Machine-learning estimates, not calculations

Compound  Functional  Interfacial work of separation [J m-2]
Cu(110)/Ni₃Se₂(01-12) interface  surrogate r2SCAN+rVV10  1.95